Q: What does ML-r²SCAN give for YCuIn (P-62m)?
A: The ρ(300 K) is 26.3 μΩ-cm.